Output of a DFT surrogate for known or invented materials (not simulated directly)

compound, symmetry, functional, K0 [GPa]
As1 Cd1 Sb1 Sn1, I2₁2₁2₁, ML-r²SCAN+rVV10, 49.4